amorphous Al46Mg27Si27 oxide | an ML model of a learned potential | ρ: 2.7 g/cm^3
a-SiTeSe (atomic ratio Si:Te:Se = 7:23:70) | an ML model of a learned potential | ρ: 4.4 g/cm^3
a-AsSbS (atomic ratio As:Sb:S = 11:20:69) | an ML model of a learned potential | ρ: 3.4 g/cm^3
amorphous As47Y32Ti21 oxynitride with 31% N | an ML model of a learned potential | ρ: 4.6 g/cm^3
amorphous As49La42Y9 oxide | an ML model of a learned potential | ρ: 5.0 g/cm^3
a-GeSbTeSe (atomic ratio Ge:Sb:Te:Se = 14:3:27:56) | an ML model of a learned potential | ρ: 4.6 g/cm^3
amorphous Si46Ti43Al11 oxide | an ML model of a learned potential | ρ: 2.9 g/cm^3
amorphous Sb76Ti24 oxynitride with 19% N | an ML model of a learned potential | ρ: 5.0 g/cm^3
amorphous Si46Sc41La13 oxynitride with 29% N | an ML model of a learned potential | ρ: 3.8 g/cm^3
a-GeSiSbTeS (atomic ratio Ge:Si:Sb:Te:S = 19:34:13:27:7) | an ML model of a learned potential | ρ: 4.5 g/cm^3
a-Si–Sr–La–O (22.1 at.% Si, 15.5 at.% Sr, 1.2 at.% La and 61.3 at.% O) | an ML model of a learned potential | ρ: 3.4 g/cm^3
amorphous La52Si28Ta20 oxide | an ML model of a learned potential | ρ: 5.7 g/cm^3
a-Si–Mg–Sc–O (25.6 at.% Si, 8.8 at.% Mg, 2.2 at.% Sc and 63.4 at.% O) | an ML model of a learned potential | ρ: 2.4 g/cm^3
a-GeSiTeSeS (atomic ratio Ge:Si:Te:Se:S = 37:19:21:16:7) | an ML model of a learned potential | ρ: 4.3 g/cm^3
a-Si–Ti–Sc–O–N (29.9 at.% Si, 4.4 at.% Ti, 2.6 at.% Sc, 44.2 at.% O and 18.9 at.% N) | an ML model of a learned potential | ρ: 2.7 g/cm^3
a-GeAsS (atomic ratio Ge:As:S = 26:15:59) | an ML model of a learned potential | ρ: 2.9 g/cm^3